Crystal; Symmetry; Case; Functional; Remark; Transition level above valence band (0/-1) [eV]
Zn2MoO4; #15; Nb_Mo; ML-HSE; further charges may be stable; 0.33